Machine-learning estimates, not calculations

Cd migration by the vacancy mechanism in HfO2 [Pca21] (polar orthorhombic, on Hf's site, paired with a vacancy of Hf, charge -6) was studied in ML-r2SCAN meta-GGA, where its migration barrier equals 2.36 eV.

Within ML-r2SCAN meta-GGA, Pd interstitial migration in β-Si3N4 [P6_3/m] (2+ charge state) is found to have a migration barrier of 0.44 eV.

Within ML-r2SCAN meta-GGA, Ga migration by the vacancy mechanism in ZnS [F-43m] (zinc-blende, on S's site, paired with a vacancy of S, charge +3) is found to have a migration barrier of 1.88 eV.

Within ML-predicted r2SCAN meta-GGA, Pd interstitial migration in rhombohedral LaAlO3 [R-3c] (1+ charge state) is found to have a migration barrier of 1.74 eV.

Within surrogate r2SCAN meta-GGA, Hf interstitial migration in bixbyite Y2O3 [Ia-3] (2+ charge state) is found to have a migration barrier of 2.15 eV.

Vacancy-assisted diffusion of substitutional Zr on C sites in rocksalt TaC [Fm-3m] was studied in estimated r2SCAN meta-GGA, where its migration barrier equals 4.49 eV.

Vacancy-assisted diffusion of substitutional Nb on Mg sites in magnesium oxide MgO (1+ charge state) was studied in ML-r2SCAN meta-GGA, where its migration barrier equals 3.54 eV.

Bi migration by the interstitial mechanism in Si2N2O [Cmc21] (orthorhombic, charge -1) was studied in estimated r2SCAN meta-GGA, where its migration barrier equals 1 eV.

Within surrogate r2SCAN meta-GGA, Mo interstitial migration in bixbyite In2O3 [Ia-3] (4+ charge state) is found to have a migration barrier of 1.63 eV.

Fe interstitial migration in garnet Y3Al5O12 [Ia-3d] (1+ charge state) was studied in ML-estimated r2SCAN meta-GGA, where its migration barrier equals 0.49 eV.

Within ML-estimated HSE06 hybrid DFT, Co interstitial migration in monoclinic ZrO2 [P2_1/c] (3+ charge state) is found to have a migration barrier of 3.44 eV.

Within ML-r2SCAN meta-GGA, P interstitial migration in ordered crystalline InGaZnO4 [P2/m] (1+ charge state) is found to have a migration barrier of 1.11 eV.